Estimated by a model fitted to DFT

We ran estimated HSE06 on N<sub>i</sub>-Ca<sub>Al</sub> in 2H-AlN and found that its binding energy (positive if they attract) (Ca_Al(0) + N_i(+1) → Ca_Al–N_i(+1)) is 1.24 eV.
When Y<sub>Ga</sub>-C<sub>Ga</sub> in hexagonal GaN is calculated with ML-HSE06, the binding energy (positive if they attract) (C_Ga(+1) + Y_Ga(0) + e⁻ → C_Ga–Y_Ga(0)) is 0.75 eV.
When Li<sub>i</sub>-Co<sub>i</sub> in baddeleyite-type HfO<sub>2</sub> is calculated with estimated HSE06, the binding energy (positive if they attract) (Co_i(0) + Li_i(+1) → Co_i–Li_i(+1)) is 0.15 eV.
When Ta<sub>Al</sub>-Fe<sub>Al</sub> in alpha-Al<sub>2</sub>O<sub>3</sub> (R-3c, no. 167) is calculated with ML-HSE06 (remark: shallow levels aren't counted), the transition level above valence band (+1/0) is 5.09 eV.
When S on C's site next to S on C's site in 4H-SiC (P63mc) is calculated with surrogate HSE06 (remark: shallow levels aren't counted), the transition level below conduction band (+1/0) is 0.32 eV.
When S<sub>i</sub>-Ca<sub>Mo</sub> in 2H-MoS<sub>2</sub> (P6<sub>3</sub>/mmc, no. 194) is calculated with ML-predicted HSE06, the binding energy (positive if they attract) (Ca_Mo(-1) + S_i(+2) → Ca_Mo–S_i(+1)) is 2.17 eV.
We ran estimated HSE06 on v<sub>Zr</sub>-Mg<sub>Hf</sub> in HfZrO<sub>4</sub> (Pc, no. 7) (compositionally ordered alloy) and found that its binding energy (positive if they attract) (between neutral defects) is 1.54 eV.
We ran ML-estimated HSE06 on Cl<sub>i</sub>-P<sub>C</sub> in diamond (C) and found that its binding energy (positive if they attract) (P_C(+1) + Cl_i(0) → P_C–Cl_i(+1)) is 0.03 eV.